triclinic V3Li4OF11 (No. 1) by ML-r2SCAN+U → G-modulus 33.5 GPa
monoclinic P7TiSb24Se48 (No. 8) by ML-DFT-HSE06 → predicted VBM–CBM gap 0.96 eV